Estimates, from a fitted model

# ML-estimated bandgap [electronvolts]; ML-estimated characteristic Debye temperature [K]; ML-estimated heat of formation [eV/at.]; ML-estimated hardness [GPa]
CrTlTe₂: 0.08, 160, -0.38, 1.39
OsSi₂: 0.94, 492, -0.39, 13.6
Rb₆SrLi₄O₆: 3.28, 241, -1.67, 1.89
Si₀.₉Sn₀.₁Se₂: 2.05, 172, -0.55, 1.58
KNb₃Te₁.₈Re₀.₂O₁₂: 3.28, 339, -2.25, 5.3
CuI₀.₂Br₁.₈: 1.50, 137, -0.44, 0.86
Lu₀.₂₈Tm₀.₇₂VO₄: 3.64, 415, -3.16, 7.0
Te₀.₉₂S₀.₀₈: 0.49, 150, 0.00, 0.79
Pr₂S₀.₄Se₀.₆O₂: 3.42, 342, -3.50, 5.3
GaN₀.₄As₀.₆: 1.22, 396, -0.40, 8.7
BaCdGeSe₄: 2.55, 186, -1.07, 2.00
Zn₀.₉₉Cd₀.₀₁Te: 2.26, 224, -0.60, 1.10
Cs₁.₉₆Rb₀.₀₄S: 3.27, 124, -1.27, 0.53
Zn₀.₈₃P₀.₁₇Al₀.₃S₀.₇: 2.67, 346, -0.91, 3.71
Pb0.9Ag0.1Se: 0.39, 159, -0.47, 0.69
MgSc₂O₄: 5.87, 677, -3.69, 10.1